According to ML-r2SCAN+rVV10 shifted to the HSE06 gap, Rb2KNpSe4 in P2/m, No. 10 has a birefringence at 589 nm of 0.61.